# Properties predicted by machine learning for real and hypothetical materials (not calculations)

We ran ML-r2SCAN+rVV10 on BaSnP2Se8 (space group P-3) (remark: without LO-TO splitting) and found that its maximum zone-center phonon frequency (no LO-TO splitting) is 463 1/cm.

When the In₀.₁₈₇₅Ga₀.₈₁₂₅As₀.₃₇₅P₀.₆₂₅/In₀.₀₆₂₅Al₀.₉₃₇₅P₀.₆₂₅Sb₀.₃₇₅ interface (substrate: In₀.₄₃₇₅Ga₀.₅₆₂₅As(001)) is calculated with ML-HSE06 + spin-orbit coupling (remark: this method failed a lab check), the E_v(first layer) - E_v(second layer) is 0.06 eV.

When Bi₂O₅Sb (space group Pbcn, #60) is calculated with ML-HSE, the predicted band-gap energy is 1.25 eV.

When tetragonal dizirconium silicide (101)/cubic indium phosphide (110) is calculated with ML-r2SCAN+rVV10 (remark: this method failed a lab check), the work of separation W_sep is 2.18 J m-2.

When N in the Rh matrix (T = 750 K) is calculated with ML-r²SCAN, the grain-boundary segregation free energy ΔG_seg is -0.87 eV.

We ran ML-r²SCAN on Ga₂PdY₈ (space group C2/m, #12) and found that its predicted band-gap energy is 0.00 eV.

We ran ML-r2SCANh on the V_O× defect in K₃LiMo₂O₈ (space group P-3m1, #164) (O-rich) and found that its E_f is 5.04 eV.

We ran ML-r2SCAN+rVV10 with HSE06 band edges on the tetragonal zirconia (001)/orthorhombic antimony trisulfide (100) interface, coincidence cell 2 and found that its E_v(film) - E_v(substrate) is -2.59 eV.

When Ag₂CdO₃SSn (space group P1, #1) is calculated with ML-r2SCAN+rVV10, the shear modulus of elasticity is 13.3 GPa.

We ran ML-r2SCAN+rVV10 on Bi₂Cl₆Hg₅Mg (space group P-3m1, #164) and found that its m_e* is 0.273 mₑ.

When HfInSbTe (space group R-3m, #166) is calculated with ML-r²SCAN, the bulk modulus K is 32.4 GPa.

We ran ML-r²SCAN on Ge₂ScZr (space group Amm2, #38) and found that its plasma energy ħω_p is 3.49 eV.

When the V_Ni× defect in Ge₃Ni₂ (space group Cm, #8) (Ni-rich) is calculated with ML-r²SCAN, the E_f is 1.12 eV.

We ran ML-HSE06 + spin-orbit coupling on the In₀.₈₁₂₅Al₀.₁₈₇₅As₀.₈₇₅P₀.₁₂₅/In₀.₃₇₅Al₀.₆₂₅As₀.₆₈₇₅Sb₀.₃₁₂₅ interface (substrate: InP(110)) (remark: this method failed a lab check) and found that its E_v(first layer) - E_v(second layer) is -0.18 eV.

We ran ML-HSE on Cd₅STe₄ (space group P3m1, #156) and found that its ε_∞ is 6.57.

When Bi3Ir on amorphous ZrO2 is calculated with ML-r²SCAN (remark: a learned potential made the glass; this method failed a lab check), the effective workfunction Φ_eff is 4.30 eV.